| Crystal | Symmetry | Functional | Free-carrier plasma frequency [eV] |
|---|---|---|---|
| TiWSi4 | Amm2 | ML-r2SCAN | 2.70 |